Estimates from a network trained on simulations for materials that may not exist (not simulated directly):

When crystalline Mo3AlC4/Al2O3 is calculated with ML-r²SCAN (remark: a learned potential made the glass; this method failed a lab check), the WF_eff is 3.92 eV.

When SbCoIn2 (#63) is calculated with ML-r²SCAN, the ω_p is 3.00 eV.

When YGa deposited on In2AsP(110) is calculated with ML-r²SCAN, the energy per unit interface area is -0.97 J/m^2.

When amorphous As35Sb9Te56 is calculated with ML-r²SCAN+rVV10 (remark: a learned potential made the glass), the mass per unit volume is 5.51 g/cm^3.

When O migration by the vacancy mechanism in NbVI3Br3O2 (P1) (charge: -2, path: the easiest) is calculated with ML-HSE06 on a learned potential's paths, the activation barrier for hopping is 0.94 eV.

When amorphous W59Mo28Fe13 is calculated with ML-r²SCAN (remark: a learned potential made the glass; the modulus is about 15% above a fully relaxed glass's), the E is 199 GPa.

When NaHgAsO4 (#63) is calculated with ML-r²SCAN, the static dielectric constant ε_0 is 10.7.

We ran an ML model of the study of a defect (r²SCAN, against HSE06's band edges) on interstitial Ag in MgO (Fm-3m) (remark: further charges may be stable) and found that its defect formation energy at mid-gap under the most favorable growth conditions is 8.17 eV.

We ran ML-r²SCAN+rVV10 on amorphous Si35Se46Al19 (remark: a learned potential made the glass) and found that its mass per unit volume is 3.34 g/cm^3.

We ran ML-r²SCAN+rVV10 with HSE06 band edges on the B6As(10-11)/SrO(100) heterojunction and found that its VBO (film relative to the substrate) is -0.92 eV.

When amorphous 58.8Nb2O5-31.9SiO2-9.2Sc2O3 (mol%) is calculated with ML-r²SCAN (remark: a learned potential made the glass), the static dielectric constant ε_0 is 16.8.

When the CuZn(110)/BaO(110) interface is calculated with ML-r²SCAN+rVV10 (remark: this method failed a lab check), the work of separation is 1.12 J/m^2.

We ran ML-r²SCAN on the La4Bi3Te (112) surface (#139) and found that its work function Φ is 3.27 eV.

When BaLaPtTe3 (#31) is calculated with ML-r²SCAN+rVV10, the ω_p is 1.74 eV.

We ran ML-HSE on amorphous Ga11Ge5Sb4Te80 (remark: a learned potential made the glass) and found that its predicted bandgap without tail states is 1.21 eV.

When Ba3Sc2IrO9 (#2) is calculated with ML-r²SCAN, the m_h is 3.7 mₑ.

We ran ML-r²SCAN on the ZnBeSi2N4 (010) surface (#7) and found that its surface formation energy is 2.25 J/m^2.

When Hg3BeS4 (#31) is calculated with ML-r²SCAN, the formation energy per atom is -0.44 eV atom⁻¹.

When CsZnMoF6 (#74) is calculated with ML-r²SCAN+U, the m_h is 6.6 mₑ.

When KTi13Ta3C11O8 (#156) is calculated with ML-r²SCAN, the predicted energy gap is 0.00 eV.

We ran ML-r²SCAN on Ni2In3 deposited on Cd2SeTe(001) and found that its energy per unit interface area is 0.66 J/m^2.

When AgTlZrCl6 (P-31c) is calculated with ML-r²SCAN+rVV10, the m_h is 1.72 mₑ.

When Ni2CuAl (#139) is calculated with ML-PBEsol+SOC, the resistivity ρ at 300 K is 4.28 μΩ·cm.

When hexagonal ZnS(10-10) [4H polytype] covered by Ni2Si(101) is calculated with ML-r²SCAN+rVV10 (remark: this method failed a lab check), the work of separation is 1.41 J/m^2.